# Estimates from a network trained on simulations for materials that may not exist (not first-principles results)

When Cu<sub>2</sub>MoO<sub>4</sub> (I4<sub>1</sub>/a) is calculated with ML-DFT-HSE06, the ε<sub>∞</sub> is 5.13.
We ran ML-DFT-r2SCAN on Ba<sub>2</sub>SrUO<sub>6</sub> (R-3) and found that its r2SCAN high-frequency relative permittivity is 3.86.
When SrCaBN2F (P3m1) is calculated with ML-DFT-HSE06, the ε<sub>∞</sub> is 3.18.
When B2NiCoO6 (R-3) is calculated with ML-DFT-HSE06, the ε<sub>∞</sub> is 6.68.
We ran ML-DFT-r2SCAN on Ag<sub>2</sub>SeO<sub>3</sub> (P2<sub>1</sub>/c) and found that its ε<sub>∞</sub> is 4.61.
We ran ML-DFT-HSE06 on Ca<sub>3</sub>Mg<sub>4</sub>Cd<sub>2</sub>O<sub>9</sub> (P-1) and found that its ε<sub>∞</sub> is 3.56.
We ran ML-DFT-r2SCAN on Ra<sub>8</sub>Hf<sub>3</sub>Zr<sub>5</sub>Te<sub>24</sub> (Pm-3m) and found that its ε<sub>∞</sub> is 11.5.
When CsH<sub>3</sub>Ge<sub>2</sub>O<sub>6</sub> (P2<sub>1</sub>) is calculated with ML-DFT-r2SCAN, the ε<sub>∞</sub> is 2.60.